largely disordered TcZr on top of a-ZrO2
functional: ML-r2SCAN
remark: a learned potential made the glass; this method failed a lab check
effective work function: 3.66 eV

crystalline SiAlN2 on top of a-Al2O3
functional: ML-r2SCAN
remark: a learned potential made the glass; this method failed a lab check
effective work function: 3.74 eV

Tl3La on top of a-ZrO2
functional: ML-r2SCAN
remark: a learned potential made the glass; this method failed a lab check
effective work function: 3.60 eV

crystalline NbScN2 on top of a-ZrO2
functional: ML-r2SCAN
remark: a learned potential made the glass; this method failed a lab check
effective work function: 3.59 eV

ZrRu on top of a-HfO2, interfacial oxygen 2 nm⁻²
functional: ML-r2SCAN
remark: a learned potential made the glass; this method failed a lab check
effective work function: 3.81 eV

largely disordered RhZr on top of a-HfO2, interfacial oxygen 2 nm⁻²
functional: ML-r2SCAN
remark: a learned potential made the glass; this method failed a lab check
effective work function: 3.75 eV

crystalline HfAlN2 on top of a-ZrO2, interfacial oxygen 4.5 nm⁻²
functional: ML-r2SCAN
remark: a learned potential made the glass; this method failed a lab check
effective work function: 3.57 eV

IrPb on amorphous HfSiO4
functional: ML-r2SCAN
remark: a learned potential made the glass; this method failed a lab check
effective work function: 4.29 eV

Ni3Mn on top of a-HfO2, interfacial oxygen 2 nm⁻²
functional: ML-r2SCAN
remark: a learned potential made the glass; this method failed a lab check
effective work function: 4.62 eV

crystalline OsPt on top of a-Al2O3, interfacial oxygen 7 nm⁻²
functional: ML-r2SCAN
remark: a learned potential made the glass; this method failed a lab check
effective work function: 6.49 eV

crystalline MoV on top of a-Al2O3
functional: ML-r2SCAN
remark: a learned potential made the glass; this method failed a lab check
effective work function: 4.14 eV

crystalline NbRe on top of a-SiO2
functional: ML-r2SCAN
remark: a learned potential made the glass; this method failed a lab check
effective work function: 4.11 eV

Sb3Al on top of a-SiO2
functional: ML-r2SCAN
remark: a learned potential made the glass; this method failed a lab check
effective work function: 4.11 eV

crystalline Ti3HfN4 on top of a-Al2O3
functional: ML-r2SCAN
remark: a learned potential made the glass; this method failed a lab check
effective work function: 3.27 eV

Ta3Mo on top of a-SiO2
functional: ML-r2SCAN
remark: a learned potential made the glass; this method failed a lab check
effective work function: 4.04 eV

largely disordered HfNi on amorphous ZrO2
functional: ML-r2SCAN
remark: a learned potential made the glass; this method failed a lab check
effective work function: 3.63 eV

largely disordered Ni3Zr on top of a-HfO2
functional: ML-r2SCAN
remark: a learned potential made the glass; this method failed a lab check
effective work function: 3.87 eV

HfSi on top of a-SiO2
functional: ML-r2SCAN
remark: a learned potential made the glass; this method failed a lab check
effective work function: 3.87 eV

Cd3Ga on amorphous ZrO2
functional: ML-r2SCAN
remark: a learned potential made the glass; this method failed a lab check
effective work function: 3.89 eV

Ti3Rh on top of a-Al2O3
functional: ML-r2SCAN
remark: a learned potential made the glass; this method failed a lab check
effective work function: 3.75 eV

Ru3Sb on top of a-SiO2
functional: ML-r2SCAN
remark: a learned potential made the glass; this method failed a lab check
effective work function: 4.46 eV

Nb3Pb on top of a-HfO2, interfacial oxygen 7 nm⁻²
functional: ML-r2SCAN
remark: a learned potential made the glass; this method failed a lab check
effective work function: 4.30 eV

crystalline Mo3HfN4 on amorphous Al2O3
functional: ML-r2SCAN
remark: a learned potential made the glass; this method failed a lab check
effective work function: 3.45 eV

TiV on amorphous ZrO2
functional: ML-r2SCAN
remark: a learned potential made the glass; this method failed a lab check
effective work function: 3.79 eV